ML estimates for real and hypothetical materials

When Ta (110)/4H-type SiC (10−10) is calculated with ML-r2SCAN+rVV10 with HSE06 band edges, the Schottky barrier to the conduction band is 1.42 eV.
We ran ML-r2SCAN+rVV10 with HSE06 band edges on Rh(001) on AlN(11−20) (wurtzite structure) and found that its Schottky barrier to the conduction band is 3.32 eV.
When Al (111)/rutile-type SiO2 (100) is calculated with ML-r2SCAN+rVV10 with HSE06 band edges, the Schottky barrier to the conduction band is 2.10 eV.
When Tl (0001)/SnO2 (110) is calculated with ML-r2SCAN+rVV10 with HSE06 band edges, the Schottky barrier to the conduction band is -0.47 eV.
We ran ML-r2SCAN+rVV10 with HSE06 band edges on Pd(001) on Al2SiO5(001) (andalusite structure) and found that its Schottky barrier to the conduction band is 4.09 eV.
When TiAl (101)/Li2O (110) is calculated with ML-r2SCAN+rVV10 with HSE06 band edges, the Schottky barrier to the conduction band is 2.71 eV.
We ran ML-r2SCAN+rVV10 with HSE06 band edges on Ce (001)/rutile-type SiO2 (100) and found that its Schottky barrier to the conduction band is 2.14 eV.
We ran ML-r2SCAN+rVV10 with HSE06 band edges on TiAl (101)/Ta2O5 (111) and found that its Schottky barrier to the conduction band is 0.59 eV.
When Pb (001)/LiYF4 (112) is calculated with ML-r2SCAN+rVV10 with HSE06 band edges, the Schottky barrier to the conduction band is 3.77 eV.
We ran ML-r2SCAN+rVV10 with HSE06 band edges on Mo(110) on AlN(11−20) (wurtzite structure) and found that its Schottky barrier to the conduction band is 2.68 eV.
We ran ML-r2SCAN+rVV10 with HSE06 band edges on Bi (0001)/LaOBr (001) and found that its Schottky barrier to the conduction band is 1.56 eV.
When Ni (111)/NaF (001) is calculated with ML-r2SCAN+rVV10 with HSE06 band edges, the Schottky barrier to the conduction band is 4.02 eV.
When Cu3Au (111)/MgF2 (100) is calculated with ML-r2SCAN+rVV10 with HSE06 band edges, the Schottky barrier to the conduction band is 2.90 eV.
When Zn (0001)/Ta2O5 (100) is calculated with ML-r2SCAN+rVV10 with HSE06 band edges, the Schottky barrier to the conduction band is 0.41 eV.
We ran ML-r2SCAN+rVV10 with HSE06 band edges on RuAl(110) on Y2SiO5(001) (X2 oxyorthosilicate structure) and found that its Schottky barrier to the conduction band is 3.19 eV.
We ran ML-r2SCAN+rVV10 with HSE06 band edges on Ag (111)/KBr (001) and found that its Schottky barrier to the conduction band is 2.42 eV.
We ran ML-r2SCAN+rVV10 with HSE06 band edges on Mo (110)/PbO (001) and found that its Schottky barrier to the conduction band is 0.60 eV.
We ran ML-r2SCAN+rVV10 with HSE06 band edges on Ag(001) on NaTaO3(120) (orthorhombic perovskite structure) and found that its Schottky barrier to the conduction band is 0.04 eV.
We ran ML-r2SCAN+rVV10 with HSE06 band edges on AgMg(110) on NaTaO3(001) (orthorhombic perovskite structure) and found that its Schottky barrier to the conduction band is 0.00 eV.
When TiN (001)/BaO (001) is calculated with ML-r2SCAN+rVV10 with HSE06 band edges, the Schottky barrier to the conduction band is 0.32 eV.
We ran ML-r2SCAN+rVV10 with HSE06 band edges on Pd (111)/Sr-terminated SrHfO3 (101) and found that its Schottky barrier to the conduction band is 3.27 eV.
We ran ML-r2SCAN+rVV10 with HSE06 band edges on Os (0001)/α-cristobalite-type SiO2 (101) and found that its Schottky barrier to the conduction band is 4.04 eV.
We ran ML-r2SCAN+rVV10 with HSE06 band edges on Sn (100)/LiTaO3 (11−20) and found that its Schottky barrier to the conduction band is 0.99 eV.
We ran ML-r2SCAN+rVV10 with HSE06 band edges on Na (110)/MgTiO3 (0001) and found that its Schottky barrier to the conduction band is 0.59 eV.